Estimated by a model fitted to DFT

formula, theory, remark, work of separation [J/m²]
KF(100) with a RbNdO2(10-14) overlayer, surrogate r2SCAN+rVV10, -, 0.74
R32 Ni3Se2(10-11) on Fd-3m ScNi2(111), surrogate r2SCAN+rVV10, -, 2.97
Sb2Te(0001) with a Ti3Al(0001) overlayer, surrogate r2SCAN+rVV10, -, 1.7
CaSO4(010) with a SrGeO3(10-1) overlayer, surrogate r2SCAN+rVV10, -, 0.77
tetragonal GeO2(100) with a V3B2(100) overlayer, surrogate r2SCAN+rVV10, this method failed a lab check: work of separation, 3.42
ScNiBi(110) with a Nb2Se3(10-1) overlayer, surrogate r2SCAN+rVV10, this method failed a lab check: work of separation, 0.88
RbBr(100) with a TbZn(110) overlayer, surrogate r2SCAN+rVV10, this method failed a lab check: work of separation, 0.52
YAg(100) with a Tc(0001) overlayer, surrogate r2SCAN+rVV10, -, 3.56
Fm-3m Cu(110) on Pm-3n V3Sn(110), surrogate r2SCAN+rVV10, -, 4.26
Pnma SrY2O4(001) on Immm K2PtS2(001), surrogate r2SCAN+rVV10, -, 0.46
I4/mmm Pa(110) on 4H SiC(0001)A, surrogate r2SCAN+rVV10, this method failed a lab check: work of separation, 5.43
TiO2(101) (P4_2/mnm) with a CaCd2Sb2(10-11) overlayer, surrogate r2SCAN+rVV10, -, 0.8